# Surrogate-model predictions for real and hypothetical materials (not first-principles results)

formula, theory, remark, mass density [g cm⁻³]
a-NiFeNbB (atomic ratio Ni:Fe:Nb:B = 49:29:5:17), ML-r²SCAN, a learned potential made the glass, 8.11
amorphous Te51Ge31Nb18 oxide, ML-r2SCAN+rVV10, a learned potential made the glass, 4.97
amorphous Ge36As15Ag49, ML-r2SCAN+rVV10, a learned potential made the glass, 7.57
a-CoGaSr (atomic ratio Co:Ga:Sr = 55:31:14), ML-r²SCAN, a learned potential made the glass, 6.63
glassy Te15.1Nb11.1Ta4.6O69.3, ML-r2SCAN+rVV10, a learned potential made the glass, 5.42
glassy La31.7Si6.9O61.4, ML-r2SCAN+rVV10, a learned potential made the glass, 5.79
glassy Al20Ti15.2Lu1.8O63, ML-r2SCAN+rVV10, a learned potential made the glass, 3.89
amorphous Fe55B26Hf6Al13, ML-r²SCAN, a learned potential made the glass, 7.21
a-FeTaSi (atomic ratio Fe:Ta:Si = 52:21:27), ML-r²SCAN, a learned potential made the glass, 9.51
amorphous In60Sn20Ga20 oxide, ML-r2SCAN+rVV10, a learned potential made the glass, 6.56
amorphous Ga24Si18Ge13S45, ML-r2SCAN+rVV10, a learned potential made the glass, 3.26
glassy La25.5In19.2O31.5N23.8, ML-r2SCAN+rVV10, a learned potential made the glass, 6.32
glassy InGeTe (atomic ratio In:Ge:Te = 26:44:30), ML-r2SCAN+rVV10, a learned potential made the glass, 5.79
glassy Ta26.9Zn3O70.1, ML-r2SCAN+rVV10, a learned potential made the glass, 7.48
glassy Ca34.8Ge12.2O40.2N12.7, ML-r2SCAN+rVV10, a learned potential made the glass, 3.52
glassy BaGeS (atomic ratio Ba:Ge:S = 40:28:32), ML-r2SCAN+rVV10, a learned potential made the glass, 4.78